Surrogate-model predictions

| Compound | Functional | Remark | W_sep [J/m^2] |
|---|---|---|---|
| BaO-terminated BaSnO₃(001)–TiN(001) interface | ML-r2SCAN+rVV10 | this method failed a lab check: a work of adhesion's change between two substrates | 0.9 |